Estimates for ideal, clean interfaces

When a Pd₂₀Te₇ (11-20)/PbTi₃O₇ (001) stack is calculated with estimated r2SCAN+rVV10 (remark: this method failed a lab check: work of separation), the interface separation energy is 0.8 J/m2.

When R-3m Y2C(0001) on Pm-3m YZn(100) is calculated with estimated r2SCAN+rVV10, the interface separation energy is 2.28 J/m2.